# Learned estimates of DFT results for possibly hypothetical materials

When a Re2RuZn2P3(01-11) slab (P3m1) is calculated with ML-r2SCAN+rVV10, the work function Φ is 4.81 eV.